Estimates for ideal, clean interfaces

When TiAl(101) on N-ended TaN(11−21) (ε-TaN structure) is calculated with ML-r2SCAN+rVV10 (remark: this method has passed no lab check, and failed one on pairs that react), the work of interfacial separation per unit area is 3.46 J/m².

When Co2MnAl(110) [Fm-3m] grown on BaSrTi2O6(110) [I4mm] [perovskite (100)] is calculated with ML-r2SCAN+rVV10 (remark: this method failed a lab check: work of separation), the interface separation energy is 2.17 J/m².

When Ti(10-10) [P63/mmc] grown on FeAl3Si2(100) [Pbcn] is calculated with ML-r2SCAN+rVV10, the interface separation energy is 3.94 J/m².

When P-43m Cu3NbS4(110) on F-43m TmNiSb(110) is calculated with ML-r2SCAN+rVV10, the interface separation energy is 1.43 J/m².